## Rh3InPbSn2 (space group R-3m)
ML-r2SCAN results
plasma frequency: 4.39 eV

## Ni2PdTe4 (space group Fd-3m)
ML-r2SCAN results
plasma frequency: 3.63 eV